At the ML-r2SCAN with HSE06 band edges level, the V_Se defect in orthorhombic Mn₅Se₄Te in Immm, No. 71 (in the growth that favours it most) (remark: further charges may be stable) shows a formation energy (EF = Eg/2) of 1.98 eV. At the ML-r2SCAN+rVV10 with HSE06 band edges level, the O_Te defect in monoclinic Cs₂UTe₄ in C2/c, No. 15 (in the growth that favours it most) (remark: further charges may be stable) shows a formation energy (EF = Eg/2) of 1.08 eV. At the ML-r2SCAN with HSE06 band edges level, the F_O defect in cubic ZnO in F4̄3m, No. 216 (in the growth that favours it most) (remark: further charges may be stable) shows a formation energy (EF = Eg/2) of -0.76 eV. At the ML-r2SCAN+rVV10 with HSE06 band edges level, the Alᵢ defect in triclinic ZnInAlTe₂Se₂ in P1, No. 1 (in the growth that favours it most) (remark: further charges may be stable) shows a formation energy (EF = Eg/2) of 2.44 eV.